Rough figures, taken from calculations and perturbed at random.

Applied to substitutional yttrium on the zirconium site neighboring substitutional niobium on the zirconium site in m-zirconium dioxide, approximate PBE0 gives the transition level ε(0/−) measured from the VBM as about 4.06 eV.
Modelling the indium dopant replacing silicon at site 4 of plane 2, next to 1 Ni, 2 Ge and 2 Si atoms, at the interface between Si0.5Ge0.5 and amorphous Ni0.50(Si,Ge)0.50 (sample 4) with approximate HSE06 + SOC, one finds that the change in n-type Schottky barrier height is -0.09 eV.
In the approximate r2SCAN (VASP, on a learned potential's structure, cutoff ev: 450, mesh ang: 32, semicore: True) description of a Σ27(552) grain boundary in Mo with C in hole 2 and S for its tight atom, the energy of segregation per defect is -2.75 eV.
[approximate hybrid DFT (HSE06)] The metastable transition level ε(2+/+) measured down from the CBM for substitutional antimony on the germanium site neighboring substitutional arsenic on the germanium site in rutile germania is about 0.3 eV.
Estimated free energy change per solute atom on segregation from the bulk to grain boundaries for the Au host with Ba solute at T = 550 K (approximate DFT (r2SCAN)): about -1.5 eV.
We report the approximate hybrid DFT (HSE06) three-dimensional migration energy for migration of the zirconium interstitial in bixbyite yttria (q = +4) (remark: r2SCAN's barrier changed by -0.51 eV from the smaller supercell to the larger, so it may not be converged in the cell's size; In r2SCAN a form with the displaced host atom further from the guest, or the host further rearranged, lies up to 0.5 eV below the lowest compact form) as about 1.46 eV.
For a P6/mmm ThNi2(10-10)/Ibam SiS2(010) stack (remark: this method failed a lab check: a barrier's change between two metals on one substrate), the hole barrier height at the approximate r2SCAN+rVV10 with HSE06 band edges level of theory is about 1.60 eV.
When Sc on Ga's site next to Sn on Ga's site in wurtzite GaN (P63mc) is treated with approximate hybrid DFT (HSE06), the pairing energy (neutral defects, > 0 is attractive) is 0.36 eV.
